Estimated by a model fitted to DFT

estimated HSE06 run on corundum (alumina), pair made of a tantalum dopant on an aluminum site and a fluorine interstitial (Ta_Al–Fᵢ) finished: pair binding energy for (Ta_Al-Fᵢ)[0] from Ta_Al[+] + Fᵢ[-] (isolated defects minus complex) = 1.05 eV
estimated HSE06 run on MgO (Fm-3m), C on Mg's site next to interstitial Li finished: pair binding energy for (C_Mg-Liᵢ)[+] from C_Mg[0] + Liᵢ[+] (isolated defects minus complex) = 0.89 eV
surrogate HSE06 run on ferroelectric orthorhombic hafnium oxide, pair made of a carbon dopant on an oxygen site and a lutetium dopant on a hafnium site (C_O–Lu_Hf) (remark: shallow levels aren't counted) finished: (2-/3-) defect level above the top of the valence band = 3.45 eV
ML-r²SCAN run on diamond-cubic silicon, Geᵢ migration, doubly negative finished: migration barrier = 0.81 eV
estimated HSE06 run on w-aluminum nitride, pair made of an arsenic dopant on a nitrogen site and a chlorine dopant on a nitrogen site (As_N–Cl_N) finished: pair binding energy for EF at the VBM (isolated defects minus complex) = -1.69 eV
ML-estimated HSE06 run on hexagonal lanthanum oxide, pair made of a magnesium dopant on a lanthanum site and an yttrium dopant on a lanthanum site (Mg_La–Y_La) finished: pair binding energy for EF at the CBM (isolated defects minus complex) = -0.06 eV
estimated HSE06 run on zinc-blende Si₀.₅Ge₀.₅ (F4̄3m), pair made of a manganese dopant on a germanium site and a vanadium dopant on a silicon site, an ordered alloy finished: pair binding energy for (Mn_Ge-vanadium_Si)[0] from Mn_Ge[0] + vanadium_Si[0] (isolated defects minus complex) = 0.72 eV
surrogate HSE06 run on alpha-quartz silica, pair made of a tin dopant on a silicon site and a strontium dopant on a silicon site (Sn_Si–Sr_Si) finished: pair binding energy for (Sn_Si-Sr_Si)[+] from Sn_Si[0] + Sr_Si[+] (isolated defects minus complex) = 0.6 eV